Properties predicted by machine learning for known or invented materials (not calculations)

ML-r²SCAN gives melt-quenched amorphous Mo78Si22 (at.%) (remark: a learned potential made the glass) a ρ of 8.82 g cm⁻³.
ML-r2SCAN+rVV10 predicts that orthorhombic C3H8MgN2O6 in Imm2 has a bulk modulus K of 29.2 GPa.
ML-r2SCAN+rVV10 gives triclinic C12H12In3N8 in P-1 a hole effective mass mp* of 6.4 m0.
ML-r²SCAN predicts that orthorhombic Pt2Zn3Al5 in Fmm2 has an E_f of -0.49 eV per atom.
ML-r2SCAN with HSE06 band edges predicts that Sc in contact with 4H-SiC(0001) (remark: this method failed a lab check) has a Schottky barrier height for electrons of 1.34 eV.
ML-r²SCAN predicts that the v_N^0 defect in rhombohedral Mg3Tm4N8 in R-3m (in the nitrogen-rich limit) has an E_f of -0.55 eV.
ML-r²SCAN predicts that WGe2 in contact with InGaP2(001) has an interfacial energy of 1.15 J/m².
ML-r2SCANh predicts that triclinic Ca7ZnMo8O32 in P1 (remark: without LO-TO splitting) has a highest optical phonon frequency at Γ of 955 cm⁻¹.
ML-r2SCAN+rVV10 with HSE06 band edges predicts that an Ag(100) [Fm-3m] contact to K2HgO2(101) [I4/mmm], coincidence cell 3 (remark: this method failed a lab check) has a Schottky barrier height for electrons of 1.25 eV.
ML-HSE06 predicts that monoclinic Sn6Po5C4O30 in C2 has an E_f of -1.24 eV per atom.
ML-r²SCAN predicts that Ni/La site exchange in hexagonal LaY2Ni6 in P6/mmm (charge: 0) has a site-exchange energy for two neighboring atoms of 4.36 eV.
ML-r²SCAN gives hexagonal TlMoS2 in P63/mmc a plasma frequency ωp of 3.73 eV.
ML-r2SCAN+U predicts that Rb6Sr4Mn3Se8 in P21 has an electron effective mass m* of 0.71 m0.
ML-r²SCAN predicts that Na3Sc2NpS6 in C2/m has an E_f of -1.98 eV per atom.
ML-r²SCAN predicts that the (001) surface of TmAuGa2 in Cmcm has a work function of 4.15 eV.
ML-r²SCAN predicts that monoclinic RaSrO2 in C2/m has a bulk modulus K of 72 GPa.